Q: What does ML-r2SCAN give for Ca3Ga3IrPd2 (Pnma)?
A: The hyperbolic spectral bandwidth Δ(ħω) is 0.000 eV.

Task: estimate the ML-r2SCAN+rVV10 shifted to the HSE06 gap result for Li2SeCl6 (P-31m).
Answer: threshold energy for direct absorption of 10 per micrometer 3.69 eV

Q: What does ML-r2SCAN+U give for the (010) surface of Sr4Pd3O10 (Cmce)?
A: The estimated band gap at the surface is 1.01 eV.

Q: What does ML-r2SCAN give for Zr3TeAu2Al3 (P-62m)?
A: The luminous transmittance T_lum for a 10 nm thin film is 21.9 %.

Q: What does ML-GW (G0W0@r2SCAN) give for Sc3BiS6 (R-3)?
A: The estimated minimum vertical gap between the valence and conduction bands is 2.76 eV.

Q: What does ML-r2SCANh, of the electrons alone, at long wavelengths give for TbSnO3Br (C2/m)?
A: The double refraction is 0.082.

Task: estimate the ML-HSE06 result for Na2NiCoO6 (P2_1/c).
Answer: normal-incidence reflectance below the band gap 0.216

Q: What does ML-HSE06 with spin–orbit coupling give for the junction between GaAs and InxAl1−xAs (x = 0.5), pseudomorphic on GaSb(110)?
A: The estimated energy gap of In0.5Al0.5As is 0.80 eV.